| Compound | Space group | System | Theory | Remark | Ionisation energy [eV] |
|---|---|---|---|---|---|
| (133)-oriented K2AsP2 surface | Fmmm | from the bulk band edges | ML-HSE06 | - | 3.23 |
| (0001)-oriented TlErS2 surface | R-3m | from the bulk band edges | ML-r2SCAN+rVV10 | 4f levels left out | 3.95 |
| (10-10)-oriented Ca5P3F surface | P63/mcm | from the bulk band edges | ML-r2SCAN | - | 3.95 |
| NaY2PaS6 | R3 | (02-21) surface, from the bulk band edges | ML-r2SCAN+rVV10 | - | 6.33 |
| YTlO3 | P63cm | (10-10) surface, from the bulk band edges | ML-r2SCAN | - | 5.60 |
| Li2SiO3 (dilithium metasilicate) | C2/m | (001) surface plane, from the bulk band edges | ML-r2SCAN | - | 4.78 |
| (11-20)-oriented YZr2TaGe4O16 surface | R3m | from the bulk band edges | ML-HSE06 | - | 8.65 |
| (010)-oriented Cu3F8 surface | Cm | from the bulk band edges | ML-HSE06 | - | 10.29 |
| (10-1)-oriented GaBN2 surface | P21 | from the bulk band edges | ML-HSE06 | - | 6.67 |
| CdSb2 | Pna21 | (110) surface, from the bulk band edges | ML-r2SCAN+rVV10 | - | 4.65 |
| (021)-oriented NbMoO2Br4 surface | C2/c | from the bulk band edges | ML-r2SCAN | - | 6.41 |
| ZnSiO3 (zinc metasilicate) | C2/c | (110) surface plane, from the bulk band edges | ML-r2SCAN | - | 8.24 |
| (10-1)-oriented Na3Mn2SbO6 surface | C2/m | from the bulk band edges | ML-r2SCAN+U | - | 3.95 |
| (11-21)-oriented BaPdSc2O6 surface | P-31m | from the bulk band edges | ML-HSE06 | - | 6.78 |
| (100)-oriented Sr2Ge2Se5 surface | P21/c | from the bulk band edges | ML-HSE06 | - | 5.22 |
| Rb2Mo3O10 (dirubidium trimolybdate) | Pnma | (101) surface plane, from the bulk band edges | ML-HSE06 | - | 7.71 |